Properties predicted by machine learning:

## Mg-Sc-Co-Ir compound Mg5Sc4Co2Ir in #2
ML-r2SCAN results
highest plasma frequency: 2.8 eV

## SrPdZnGa2 in I-4m2
ML-r2SCAN results
highest plasma frequency: 5.8 eV